# Neural-network predictions for possibly hypothetical materials (not calculations)

ML-r2SCAN+U run on Pa8PtAl15O32 (space group C2/m, #12) finished: net magnetization = 0.03 μB per atom
ML-r2SCAN run on La4Pd3H (space group Pmm2, #25) finished: real permittivity ε′ at 633 nm = -2
ML-r2SCAN and HSE06 run on BaCa4Nb8RuO20 (space group I4mm, #107) finished: refractive index = 2.8
ML-r2SCAN run on AuWSe2 (space group P63/mmc) finished: real permittivity ε′ at 633 nm = 10
ML-r2SCAN+rVV10 run on Sr2Yb2As2Sb (space group C2/m) finished: ε2^inter(1.25 eV) = 3.8
ML-r2SCAN run on Ti3Mn2O8 (space group C2) finished: wavenumber of the most intense infrared band = 308 cm⁻¹
ML-r2SCAN shifted to the HSE06 gap run on Zr2FeRuBi2 (space group I-42d) finished: predicted excess of the optical onset over the energy gap = 0.37 eV
ML-r2SCAN run on Nb3Ag5 (space group P4/nmm) finished: Im(ε) at 633 nm = 22
ML-r2SCAN run on Ba9Sr3Sn9Pt3Au4 (space group P31m, #157) finished: ε2^inter(0.75 eV) = 18
ML-r2SCAN run on Tc5Al4Ga (space group P4/mmm) finished: reflectance (λ = 633 nm) = 53 %
ML-r2SCAN shifted to the HSE06 gap run on LiNdCl4 (space group I41/a) finished: Abbe number Vd = 41
ML-r2SCAN+rVV10 shifted to the HSE06 gap run on C5H4NaNO3Se (space group P-1, #2) finished: optical birefringence (λ → ∞) = 0.4
ML-r2SCAN run on K2PdF6 (space group Fm-3m, #225) finished: vibrational free energy F_vib at T = 600 K = -118 meV atom⁻¹
ML-r2SCAN+rVV10 run on Co2PtSe6 (space group C2/m, #12) finished: saturation magnetization = 0.03 T
ML-r2SCAN run on Zr3Pt12Al (space group P2/m, #10) finished: (ρλ)_max (worst transport axis) = 48 ×10⁻¹⁶ Ω m²
ML-r2SCAN+rVV10 run on HfZr2Pt3O9 (space group P21212, #18) finished: average sound velocity = 2.9 km/s
ML-r2SCAN+rVV10 run on RbLiPaSe3 (space group Cmcm, #63) finished: cohesive energy = 4.5 eV per atom
ML-r2SCAN run on BaSr7 (space group Fm-3m, #225) finished: DOS at the Fermi level = 1.0 per eV per atom
ML-r2SCAN+rVV10 run on Tl2RbSn2Br7 (space group I4/mmm) finished: spacing of the two lowest CBs = 0.0 eV
ML-r2SCAN run on ThScTa6Fe5Ni (space group Immm, #71) finished: largest intraband plasma frequency = 2.9 eV
ML-r2SCAN+rVV10 run on C7Rb8TiO7 (space group P3221, #154) finished: electron DOS mass mde = 2.1 m₀
ML-r2SCAN+rVV10 shifted to the HSE06 gap run on C40H24Y2Ni2O10 (space group P-1, #2) finished: direct optical absorption onset E_onset at 1 μm⁻¹ = 3.0 eV
ML-r2SCAN run on Ca3ReH7 (space group P63/mmc) finished: average sound velocity = 3.3 km/s
ML-r2SCAN+rVV10 shifted to the HSE06 gap run on C6H4CdN4Au2 (space group P21/m, #11) finished: direct optical absorption onset E_onset at 1 μm⁻¹ = 3.1 eV